Rough figures, taken from calculations and perturbed at random

| Compound | Symmetry | Case | Method | Remark | Result |
|---|---|---|---|---|---|
| ferroelectric orthorhombic hafnium dioxide | - | nearest-neighbor Mg_{Hf}–N_{O} pair | approximate hybrid DFT (HSE06) | the host may rearrange around Mg_Hf–N_O(+5); Mg_Hf–N_O(+5) may not be converged | (5+/3+) defect level above the top of the valence band 0.94 eV |
| GaN (gallium mononitride) | - | nearest-neighbor C_{Ga}–Li_{Ga} pair | approximate hybrid DFT (HSE06) | the host may rearrange around C_Ga–Li_Ga(+2) | association energy (positive = bound) for (C_{Ga}–Li_{Ga})^2+ formed from C_{Ga}^2+ + Li_{Ga}^0 1.55 eV |
| HfZrO4 (hafnium zirconate) | Pc | nearest-neighbor Sr_{Hf}–Ta_{Hf} pair, ordered arrangement of the alloy atoms | approximate hybrid DFT (HSE06) | the host may rearrange around Sr_Hf–Ta_Hf(+2); the host may rearrange around Sr_Hf(+1) | association energy (positive = bound) for (Sr_{Hf}–Ta_{Hf})^2+ formed from Sr_{Hf}^+ + Ta_{Hf}^+ -0.04 eV |
| 4H-SiC | P63mc | Ti on Si's site next to interstitial F | approximate hybrid DFT (HSE06) | - | association energy (positive = bound) for (Ti_{Si}–F_{i})^+ formed from Ti_{Si}^0 + F_{i}^+ 1.32 eV |
| m-zirconium oxide | - | nearest-neighbor Ga_{Zr}–Si_{Zr} pair | approximate hybrid DFT (HSE06) | the host may rearrange around Ga_Zr–Si_Zr(+1); the host may rearrange around Ga_Zr–Si_Zr(+2) | (2+/+) defect level above the top of the valence band 0.53 eV |
| CaF2 | Fm-3m | vacancy of F next to interstitial H | approximate hybrid DFT (HSE06) | the atom fills the vacancy | association energy (positive = bound) for (V_{F}–H_{i})^0 formed from V_{F}^+ + H_{i}^- 2.37 eV |
| cubic yttrium(III) oxide | Ia-3 | nearest-neighbor Ge_{Y}–Si_{Y} pair | approximate hybrid DFT (HSE06) | the host may rearrange around Ge_Y–Si_Y(+4) | association energy (positive = bound) for (Ge_{Y}–Si_{Y})^4+ formed from Ge_{Y}^+ + Si_{Y}^2+ + h⁺ 0.49 eV |
| alpha-Al2O3 | R-3c | Hf on Al's site next to interstitial H | approximate hybrid DFT (HSE06) | - | association energy (positive = bound) for (Hf_{Al}–H_{i})^2- formed from Hf_{Al}^- + H_{i}^- 1.01 eV |
| α-quartz SiO2 | P3221 | Ge on Si's site next to a vacancy of O | approximate hybrid DFT (HSE06) | - | association energy (positive = bound) for (Ge_{Si}–V_{O})^- formed from Ge_{Si}^- + V_{O}^0 1.6 eV |
| Si (elemental silicon) | - | nearest-neighbor C_{Si}–C_{i} pair | approximate hybrid DFT (HSE06) | - | (0/-) defect level above the top of the valence band 0.7 eV |
| ZrSiO4 (zirconium(IV) silicate) | I41/amd | Cu hopping between interstitial positions, zircon-type, charge state +2, unpaired electrons: 1 | approximate DFT (r2SCAN) | - | migration barrier Em in the [0 0 1] direction 0.1 eV |
| AlN (aluminium nitride) | - | nearest-neighbor S_{N}–N_{i} pair | approximate hybrid DFT (HSE06) | the host may rearrange around S_N–N_i(+2) | association energy (positive = bound) for (S_{N}–N_{i})^2+ formed from S_{N}^+ + N_{i}^+ -0.99 eV |